Machine-learning estimates, not calculations

bixbyite Y2O3, Al on Y's site next to In on Y's site
functional: surrogate HSE06
binding energy (positive if they attract) (Al_Y(0) + In_Y(-2) → Al_Y–In_Y(-2)): 0.46 eV

diamond (C), F on C's site next to interstitial H
functional: ML-estimated HSE06
binding energy (positive if they attract) (between neutral defects): 4.29 eV

HfO2 (Pca21), Sr occupying one Hf site and a single Be atom replacing Hf side by side
functional: ML-estimated HSE06
binding energy (positive if they attract) (Be_Hf(0) + Sr_Hf(0) → Be_Hf–Sr_Hf(0)): 2.13 eV

zinc-blende BAs, nearest-neighbour configuration of the F-on-As substitution and Ge on the B sublattice
functional: estimated HSE06
fixed-charge binding energy for F_As(-2) + Ge_B(+1) → F_As–Ge_B(-1): 2.41 eV

sinoite (Si2N2O), W on Si's site next to interstitial C
functional: ML-predicted HSE06
binding energy (positive if they attract) (W_Si(+1) + C_i(+1) → W_Si–C_i(+2)): 0.63 eV

α-quartz SiO2, complex of Be substituting for Si and Hf in place of one Si atom
functional: estimated HSE06
binding energy (positive if they attract) (Be_Si(+1) + Hf_Si(0) → Be_Si–Hf_Si(+1)): 0.91 eV

bulk hexagonal BN, Y_B-V_B complex
functional: ML-predicted HSE06
binding energy (positive if they attract) (between neutral defects): 3.86 eV

wurtzite ZnO, P on O's site next to interstitial Mn
functional: surrogate HSE06
binding energy of the pair in charge state +2: 1.72 eV

zinc-blende GaSb (F-43m), F_Sb substitution beside aluminum substituting for gallium
functional: ML-HSE06
defect-pair binding energy for Al_Ga(0) + F_Sb(+2) → Al_Ga–F_Sb(+2): 0.37 eV

rutile SnO2, In in place of one Sn atom paired with interstitial Ni
functional: ML-estimated HSE06
Fermi-level-dependent binding energy at mid-gap: 1.22 eV

crystalline InGaZnO4, with Ga and Zn ordered in rows, fluorine atom occupying an oxygen site paired with a Re_In substitution
functional: ML-HSE06
binding energy with pair and constituents neutral: 0.11 eV

4H-SiC, Bi_Si-Ga_Si pair
functional: ML-estimated HSE06
complex binding energy, Bi_Si(-1) + Ga_Si(-1) → Bi_Si–Ga_Si(-2): -0.34 eV

α-Al2O3, complex of a sulfur atom occupying an oxygen site and a hydrogen atom at an interstitial site
functional: surrogate HSE06
reaction energy gain for S_O(+2) + H_i(+1) → S_O–H_i(+3): -0.28 eV

zinc-blende GaP (F-43m), Al on Ga's site next to interstitial Cu
functional: ML-predicted HSE06
binding energy for E_F pinned at the conduction band's bottom: 0.19 eV

silicon, nearest-neighbour pair of Co at an interstitial site and an extra Co atom between lattice sites
functional: surrogate HSE06
defect-pair binding energy for Co_i(0) + Co_i(0) → Co_i–Co_i(0): 0.52 eV

HfSiO4 (I41/amd), S occupying one O site next to one Ti atom in place of a host Hf atom
functional: ML-predicted HSE06
binding energy (positive if they attract) (Fermi level at mid-gap): 0.69 eV

wurtzite GaN (P63mc), Ag_Ga substitutional defect next to substitutional O on the N site
functional: ML-HSE06
binding energy (positive if they attract) (Ag_Ga(-1) + O_N(+1) → Ag_Ga–O_N(0)): 1.18 eV

cuprite Cu2O, complex of Be in place of one Cu atom and an extra, interstitial Ni atom
functional: estimated HSE06
binding energy (positive if they attract) (between neutral defects): 0.49 eV

CaF2 (Fm-3m), Y occupying one Ca site next to a single Ca vacancy
functional: ML-estimated HSE06
complex binding energy, Y_Ca(+1) + v_Ca(0) → Y_Ca–v_Ca(+1): 0.3 eV

monoclinic Ga2O3, nearest-neighbor pair of an extra, interstitial Mn atom and substitutional Zn on the Ga sublattice
functional: surrogate HSE06
binding energy (positive if they attract) (Zn_Ga(-1) + Mn_i(0) → Zn_Ga–Mn_i(-1)): 0.27 eV

cubic GaAs, lanthanum on the gallium site next to a lithium atom occupying a gallium site
functional: ML-predicted HSE06
neutral complex dissociation energy: 0.41 eV

2H-MoS2, Sb substituting for Mo directly beside the P_S substitutional defect
functional: surrogate HSE06
binding energy (positive if they attract) (P_S(-1) + Sb_Mo(-1) + h⁺ → P_S–Sb_Mo(-1)): -0.01 eV

CuAu-I ordered InGaAs2, Mn on Ga's site next to interstitial H, an ordered alloy
functional: ML-predicted HSE06
binding energy (positive if they attract) (Mn_Ga(-1) + H_i(+1) → Mn_Ga–H_i(0)): 0.66 eV

anatase TiO2, one Na atom in an interstitial position with one Sb atom in place of a host Ti atom as its nearest neighbour
functional: estimated HSE06
energy gain upon Sb_Ti(+1) + Na_i(+1) → Sb_Ti–Na_i(+2): -0.09 eV

Hf0.5Zr0.5O2 in hafnia's polar orthorhombic form, with Hf and Zr in alternate (001) planes, Li at a site normally held by Zr paired with C substituting for Hf at nearest-neighbour distance
functional: estimated HSE06
binding energy with pair and constituents neutral: 1.47 eV

germanium, Te on Ge's site next to interstitial Cl
functional: ML-predicted HSE06
fixed-charge binding energy (q = +1): 0.73 eV

MgO (Fm-3m), Y_Mg-C_i complex
functional: ML-estimated HSE06
neutral complex dissociation energy: 2.77 eV

ceria (CeO2) (Fm-3m), complex of fluorine on the oxygen site and iron at a cerium site
functional: estimated HSE06
binding energy (attraction positive) for F_O(+1) + Fe_Ce(-1) → F_O–Fe_Ce(0): 0.37 eV

rhombohedral LaAlO3, lutetium atom occupying a lanthanum site beside germanium in place of one lanthanum atom
functional: ML-predicted HSE06
binding energy (positive if they attract) (between neutral defects): 0.03 eV

cubic InP (F-43m), Na at an interstitial site next to the In vacancy
functional: ML-HSE06
binding energy in the neutral charge state: 1.45 eV

w-AlN, Sc on the Al sublattice in the first coordination shell of substitutional In on the Al site
functional: estimated HSE06
energy lowering upon pairing, In_Al(0) + Sc_Al(0) → In_Al–Sc_Al(0): -0.04 eV

rutile GeO2, nearest-neighbor pair of an extra, interstitial Mn atom and Zr substituting for Ge
functional: ML-estimated HSE06
pair binding energy at total charge +2: 0.24 eV